Output of a DFT surrogate for possibly hypothetical materials (not calculations)

With ML-r2SCAN+U+rVV10 shifted to the HSE06 gap, we obtain for TiPaCl₆ in P31m, #157 a direct absorption coefficient at 589 nm of 0.0 per μm.
With ML-r2SCAN shifted to the HSE06 gap, we obtain for Sr2LaSbO6 in P21/c a direct absorption coefficient at 589 nm of 0.0 per μm.
With ML-r2SCAN+rVV10 shifted to the HSE06 gap, we obtain for In₂Cu₂Ba₃Rb₂S₁₀ in C2/m, #12 a direct absorption coefficient at 589 nm of 6.5 per μm.
Calculations on TcAsNCl₃F₄ in P1̄, #2 with ML-r2SCAN+rVV10 shifted to the HSE06 gap yield a direct absorption coefficient at 589 nm of 0.0 per μm.
Calculations on MnBeF6 in C2/m with ML-r2SCAN+rVV10 shifted to the HSE06 gap yield a direct absorption coefficient at 589 nm of 0.0 per μm.
Calculations on MnYTeO₆ in P2₁/c, #14 with ML-r2SCAN+U shifted to the HSE06 gap yield a direct absorption coefficient at 589 nm of 0.0 per μm.
Calculations on Y6CrGe2S14 in P1 with ML-r2SCAN shifted to the HSE06 gap yield a direct absorption coefficient at 589 nm of 1.2 per μm.
With ML-r2SCAN+rVV10 shifted to the HSE06 gap, we obtain for Se₁₆H₁₀F₂N₂ in P2₁/c, #14 a direct absorption coefficient at 589 nm of 0.5 per μm.
Calculations on C₁₄H₁₂N₄ in P1̄, #2 with ML-r2SCAN+rVV10 shifted to the HSE06 gap yield a direct absorption coefficient at 589 nm of 0.0 per μm.
With ML-r2SCAN+rVV10 shifted to the HSE06 gap, we obtain for ScNa₃Br₆ in P3̄1c, #163 a direct absorption coefficient at 589 nm of 0.0 per μm.
Calculations on InLa₃K₄O₈ in R3̄m, #166 with ML-r2SCAN shifted to the HSE06 gap yield a direct absorption coefficient at 589 nm of 0.0 per μm.
With ML-r2SCAN+rVV10 shifted to the HSE06 gap, we obtain for SbS₂ in P1̄, #2 a direct absorption coefficient at 589 nm of 1.7 per μm.
With ML-r2SCAN shifted to the HSE06 gap, we obtain for Ca₅BaO₆ in C2/m, #12 a direct absorption coefficient at 589 nm of 0.0 per μm.
With ML-r2SCAN+rVV10 shifted to the HSE06 gap, we obtain for Mg2SnO4 in Imma a direct absorption coefficient at 589 nm of 0.0 per μm.
Calculations on Si₄H₃BC₁₂O₁₂ in Cm, #8 with ML-r2SCAN+rVV10 shifted to the HSE06 gap yield a direct absorption coefficient at 589 nm of 0.0 per μm.
Calculations on WBr₂Cl₂ in Cmmm, #65 with ML-r2SCAN+U+rVV10 shifted to the HSE06 gap yield a direct absorption coefficient at 589 nm of 3.4 per μm.
With ML-r2SCAN shifted to the HSE06 gap, we obtain for Cs₂GaN₅O₁₅ in P3₁21, #152 a direct absorption coefficient at 589 nm of 0.0 per μm.
With ML-r2SCAN shifted to the HSE06 gap, we obtain for Bi₂NaSbO₆ in R3, #146 a direct absorption coefficient at 589 nm of 0.0 per μm.
With ML-r2SCAN shifted to the HSE06 gap, we obtain for KBC₉N₃F₅ in P2₁/c, #14 a direct absorption coefficient at 589 nm of 0.0 per μm.
With ML-r2SCAN+rVV10 shifted to the HSE06 gap, we obtain for USr₂Rb₃O₆ in C2/m, #12 a direct absorption coefficient at 589 nm of 0.0 per μm.
Calculations on Nb₂AgF₁₁ in Ibam, #72 with ML-r2SCAN shifted to the HSE06 gap yield a direct absorption coefficient at 589 nm of 0.0 per μm.
With ML-r2SCAN shifted to the HSE06 gap, we obtain for MoW3O12 in Pc a direct absorption coefficient at 589 nm of 0.0 per μm.
With ML-r2SCAN+rVV10 shifted to the HSE06 gap, we obtain for BiHgBaRb in F4̄3m, #216 a direct absorption coefficient at 589 nm of 63.4 per μm.
With ML-r2SCAN+U+rVV10 shifted to the HSE06 gap, we obtain for CsK2WBr8 in P2/m a direct absorption coefficient at 589 nm of 8.8 per μm.